Formula & Symmetry & System & Functional & Remark & Result \\
\hline
ZrSc2N2 & P-3m1 & - & ML-r2SCAN meta-GGA & - & resistivity at 300 K 22.8 μΩ cm \\
film of ZrRu on 6H-SiC(0001) & - & - & ML-r²SCAN with HSE06 band edges & this method failed a lab check & electron barrier 1.15 eV \\
largely disordered CaW on amorphous HfO2 & - & - & ML-r2SCAN meta-GGA & a learned potential made the glass & unrelaxed work of separation 3.50 J/m² \\
Si–Mg–O–N glass (34 at.% Si, 1.4 at.% Mg, 54.9 at.% O and 9.7 at.% N) & - & - & ML-r2SCAN meta-GGA & a learned potential made the glass & formation energy -2.57 eV/atom \\
Sr$_2$ZnAs$_2$ (strontium zinc arsenide) & Cmc2$_1$ & - & ML-r²SCAN and r²SCAN+rVV10 & - & static dielectric constant 16.2 \\
TiOBr & Pmmn & at 300 K & ML-r²SCAN+U+rVV10 & - & isotopically pure lattice thermal conductivity 8.8 W/(m K) \\
Th$_5$Zr$_5$Ni$_3$B$_3$O$_2$ & P$\bar{4}$m2 & (112) facet & ML-r2SCAN meta-GGA & - & surface energy 1.58 J/m² \\
glassy LaC (atomic ratio La:C = 76:24, ρ = 2.312 g/cm³) & - & - & ML-r²SCAN+rVV10 & a learned potential made the glass & formation energy 0.01 eV/atom \\
La2Co & C2/m & (111) surface & ML-r2SCAN meta-GGA & - & work function 2.69 eV \\
MgZn$_3$S$_4$ (magnesium zinc sulfide) & P6$_3$/mmc & - & ML-r2SCAN meta-GGA & - & formation energy -1.08 eV per atom \\
Al$_{0.125}$Ga$_{0.875}$As$_{0.375}$P$_{0.625}$–AlAs$_{1-x}$P$_x$ (x = 0.125) heterointerface grown on GaAs(001) & - & - & ML-HSE06 with spin–orbit coupling & this method failed a lab check & hole barrier from the first layer into the second 0.39 eV \\
ScW26C27 & P-3m1 & - & ML-r²SCAN, quasi-harmonic to first order & - & mean linear thermal expansion at 300 K by r2SCAN 4.3 10⁻⁶/K \\